Machine-learning estimates, not calculations

Pm-3m PrHg(111) on Fm-3m NdSb(100) was studied in ML-r2SCAN+rVV10, where its work of separation W$_{sep}$ equals 1.44 J m⁻².
Within ML-r2SCAN+rVV10, a film of Pna2$_1$ MgGeN$_2$(010) on P-3m1 Cs$_2$PtC$_2$(10-10) is found to have a work of separation W$_{sep}$ of 0.51 J m⁻².
a film of P6/mmm TaB$_2$(10-11) on Pm-3m TmMg(110) was studied in ML-r2SCAN+rVV10, where its work of separation W$_{sep}$ equals 3 J m⁻².
Within ML-r2SCAN+rVV10, Pt(111) on top of Ti$_2$N(110) (remark: this method has passed no lab check, and failed one on pairs that react) is found to have a work of separation W$_{sep}$ of 4.89 J m⁻².
a film of P2$_1$2$_1$2 Pd$_7$Se$_4$(110) on Fm-3m Ni(100) was studied in ML-r2SCAN+rVV10, where its work of separation W$_{sep}$ equals 3.09 J m⁻².
Within ML-r2SCAN+rVV10, Fm-3m ScSe(100) on P4/mmm MnIr(112) is found to have a work of separation W$_{sep}$ of 2.51 J m⁻².
Au(001) on top of HfN(001) was studied in ML-r2SCAN+rVV10 (remark: this method has passed no lab check, and failed one on pairs that react), where its work of separation W$_{sep}$ equals 2.82 J m⁻².
Immm V3B4(112) on Im-3m Li(100) was studied in ML-r2SCAN+rVV10, where its work of separation W$_{sep}$ equals 2.09 J m⁻².
a film of Fd-3m LaRu$_2$(110) on Fm-3m YB$_{12}$(110) was studied in ML-r2SCAN+rVV10, where its work of separation W$_{sep}$ equals 4.73 J m⁻².
Within ML-r2SCAN+rVV10, a film of Pmmn Cu$_3$Al(100) on P-3m1 Co$_2$AlSi$_2$(11-20) is found to have a work of separation W$_{sep}$ of 3.01 J m⁻².
Within ML-r2SCAN+rVV10, a film of Pm-3m HoHg(100) on Pm-3n W(110) is found to have a work of separation W$_{sep}$ of 3.74 J m⁻².
P4/mmm CoPt(101) on Fm-3m NdTe(100) was studied in ML-r2SCAN+rVV10, where its work of separation W$_{sep}$ equals 2.26 J m⁻².
Within ML-r2SCAN+rVV10, P63/mmc PtSn(10-11) on P4/nmm NdOCl(001) (remark: this method failed a lab check: work of separation) is found to have a work of separation W$_{sep}$ of 0.47 J m⁻².
a film of I4/mcm CoSn$_2$(101) on Pmn2$_1$ AgCd$_2$GaS$_4$(010) was studied in ML-r2SCAN+rVV10 (remark: this method failed a lab check: work of separation), where its work of separation W$_{sep}$ equals 0.73 J m⁻².
Within ML-r2SCAN+rVV10, Fm-3m LaMg3(110) on Pnma Ba3GeO(010) (remark: this method failed a lab check: work of separation) is found to have a work of separation W$_{sep}$ of 1.13 J m⁻².
a film of I4/m Zr$_5$Te$_4$(110) on R-3m NaInS$_2$(10-14) was studied in ML-r2SCAN+rVV10 (remark: this method failed a lab check: work of separation), where its work of separation W$_{sep}$ equals 0.96 J m⁻².